Machine-learning estimates for known or invented materials (not first-principles results).

formula & space group & functional & Re ε$_{r}$ at 633 nm wavelength \\
\hline
RuCo$_{3}$B$_{2}$ & C2/m, #12 & ML-DFT-r2SCAN & -4 \\